# Values estimated by a neural network for materials that may not exist (not calculations)

At the ML-DFT-HSE06 level, glassy GeSbS (atomic ratio Ge:Sb:S = 24:28:48) (remark: a learned potential made the glass) shows a predicted electronic band gap ignoring tail states of 1.89 eV.